| Crystal | Space group | Case | Functional | E<sub>f</sub> [eV] |
|---|---|---|---|---|
| Y4OsB | Pnma | neutral B vacancy, B-rich | ML-r2SCAN+rVV10 | 1.04 |
| Ag2 Ca8 Sn1 Te5 | I4/mmm | v<sub>Ag</sub><sup>0</sup>, Ag-rich limit | ML-r2SCAN+rVV10 | -0.06 |
| Al2 Mg1 O6 Sn1 | P1 | v<sub>O</sub><sup>0</sup>, O-rich limit | ML-r2SCAN | 4.88 |
| Bi1 V1 | Cmcm | Va<sub>V</sub><sup>0</sup>, V-rich limit | ML-r2SCAN | 0.63 |
| B16 Ca1 Eu3 Mg4 Rh24 | Pmm2 | v<sub>Mg</sub><sup>0</sup>, Mg-rich limit | ML-r2SCAN | 2.27 |
| Sc2Y2InSi | P4mm | neutral Y vacancy, Y-rich | ML-r2SCAN | 2.15 |
| As1 Ni1 O2 Pt1 | Cmc2<sub>1</sub> | v<sub>Ni</sub><sup>0</sup>, Ni-rich limit | ML-r2SCAN | 1.11 |
| Co1 Ti2 | I4/mmm | v<sub>Co</sub><sup>0</sup>, Co-rich limit | ML-r2SCAN | 1.99 |
| Sb3Te2S2 | C2/m | neutral Te vacancy, Te-rich | ML-r2SCAN+rVV10 | 0.45 |
| Ag1 Ba2 P1 S1 | P6<sub>3</sub>/mmc | v<sub>Ag</sub><sup>0</sup>, Ag-rich limit | ML-r2SCAN+rVV10 | 0.48 |
| B1 N4 Zr5 | I4/m | v<sub>N</sub><sup>0</sup>, N-rich limit | ML-r2SCAN | 3.70 |
| Sn2 Zn1 | I4/mcm | v<sub>Sn</sub><sup>0</sup>, Sn-rich limit | ML-r2SCAN | 0.29 |
| Ca1 O7 P2 Rb2 | P2<sub>1</sub>/c | v<sub>P</sub><sup>0</sup>, P-rich limit | ML-r2SCAN | 11.67 |
| La3Ti2V9O31 | C2221 | neutral O vacancy, O-rich | ML-r2SCAN | 3.47 |
| Ca6ZrO8 | Fm-3m | neutral Zr vacancy, Zr-rich | ML-r2SCAN | 16.28 |
| Mo2 O8 Sn1 | P2<sub>1</sub>/c | v<sub>Sn</sub><sup>0</sup>, Sn-rich limit | ML-r2SCAN | 10.37 |
| Hg4 Sc2 Zn1 | P4/mmm | v<sub>Hg</sub><sup>0</sup>, Hg-rich limit | ML-r2SCAN | 0.71 |
| Mn3 O9 Ru2 Sr1 | C2/c | v<sub>O</sub><sup>0</sup>, O-rich limit | ML-r2SCAN | 3.50 |
| Ag2 Bi1 Cl1 Te3 Zn1 | Cm | v<sub>Zn</sub><sup>0</sup>, Zn-rich limit | ML-r2SCAN+rVV10 | 1.71 |
| Ag1 Sc1 Se2 | Cm | v<sub>Se</sub><sup>0</sup>, Se-rich limit | ML-r2SCAN | 2.09 |
| C<sub>23</sub>H<sub>27</sub>BrO<sub>4</sub> | P1 | v<sub>Br</sub><sup>0</sup>, Br-rich limit | ML-r2SCAN | 2.08 |
| Cu7Ni14Bi2Pd10 | P4/mmm | neutral Pd vacancy, Pd-rich | ML-r2SCAN | 0.93 |
| Lu1 O5 Sc1 Tc1 | P4/n | v<sub>O</sub><sup>0</sup>, O-rich limit | ML-r2SCAN | 4.26 |
| In1 Li1 Mg2 S4 | I-42m | v<sub>Mg</sub><sup>0</sup>, Mg-rich limit | ML-r2SCAN | 6.45 |
| Mg3Ir | P63/mmc | neutral Ir vacancy, Ir-rich | ML-r2SCAN | 1.90 |
| GeSiTe3 | P1 | neutral Ge vacancy, Ge-rich | ML-r2SCAN+rVV10 | 0.96 |
| Au4 Pd13 Y6 | Im-3m | v<sub>Au</sub><sup>0</sup>, Au-rich limit | ML-r2SCAN | 1.45 |
| Cd2 Te3 Zn1 | Cc | v<sub>Te</sub><sup>0</sup>, Te-rich limit | ML-r2SCAN+rVV10 | 2.76 |
| Ce2 Mn1 Se4 Te3 Zn3 | P-1 | v<sub>Se</sub><sup>0</sup>, Se-rich limit | ML-r2SCANh | 3.62 |
| LaO2 | P-3m1 | neutral La vacancy, La-rich | ML-r2SCAN | 12.24 |
| Pd4 Si4 Sm3 | Immm | v<sub>Sm</sub><sup>0</sup>, Sm-rich limit | ML-r2SCAN | 4.37 |
| LaIO5 | C2/c | neutral O vacancy, O-rich | ML-r2SCAN | 1.01 |